Learned estimates of DFT results for possibly hypothetical materials:

Calculations on Bi14W5O36 [C2] with ML-DFT (r2SCAN) yield an electronic part of the relative permittivity at the r²SCAN level of 5.51.